crystal; space group; theory; optical dielectric constant
SrCa3Se2F4; I4/mmm; ML-hybrid DFT (HSE06); 3.67
FeP2O6; P-31m; ML-hybrid DFT (HSE06); 3.24